Machine-learning estimates, not calculations

At the ML-r²SCAN+rVV10 level, HfO₂(001) (P4₂/nmc) on Y₃GaO₆(110) (Cmc2₁) shows a work of separation W_sep of 1.5 J/m^2.
According to ML-r²SCAN+rVV10, Cmcm ZrSi2(001) on P31c Si3N4(10-10) (remark: this method failed a lab check: work of separation) has a work of separation W_sep of 2.3 J/m^2.
At the ML-r²SCAN+rVV10 level, Pm-3m TbHg(100) on P42/mnm MgSb2O6(001) (remark: this method failed a lab check: work of separation) shows a work of separation W_sep of 5.1 J/m^2.
According to ML-r²SCAN+rVV10, Cmcm FeAl6(100) on P63/mmc Tl(10-11) has a work of separation W_sep of 1.1 J/m^2.
At the ML-r²SCAN+rVV10 level, HfTe₃(001) (P2₁/m) on MoN(101̄1) (P6₃mc) shows a work of separation W_sep of 1.9 J/m^2.
At the ML-r²SCAN+rVV10 level, PtTe(0001) (R3̄m) on Nb₅Ge₃(110) (I4/mcm) shows a work of separation W_sep of 2 J/m^2.
At the ML-r²SCAN+rVV10 level, AgBr(100) (Fm3̄m) on Sr₂NBr(0001) (R3̄m) shows a work of separation W_sep of 0.6 J/m^2.
According to ML-r²SCAN+rVV10, Co(100) (Fm3̄m) on La₄Ti₃O₁₂(101̄4) (R3̄) (remark: this method failed a lab check: work of separation) has a work of separation W_sep of 1.1 J/m^2.
According to ML-r²SCAN+rVV10, a film of Ga(010) on Mo₂C(101) (ζ-Fe2N structure) (remark: this method has passed no lab check, and failed one on pairs that react) has a work of separation W_sep of 3 J/m^2.
At the ML-r²SCAN+rVV10 level, a film of Sc(0001) on Pd₂Si(0001) (Fe2P structure) (remark: this method has passed no lab check, and failed one on pairs that react) shows a work of separation W_sep of 3.8 J/m^2.
According to ML-r²SCAN+rVV10, R-3c Ni3C(10-14) on C2/m NbAs2(20-1) has a work of separation W_sep of 3.3 J/m^2.
According to ML-r²SCAN+rVV10, LaRh₂(111) (Fd3̄m) on Ti₆Ge₅(110) (Ibam) has a work of separation W_sep of 3.1 J/m^2.